Machine-learning estimates, not calculations

ML-predicted HSE06 gives the N_O-Cr_i pair in polar orthorhombic HfO2 (remark: shallow levels aren't counted) a transition level above valence band (+7/+6) of 0.77 eV.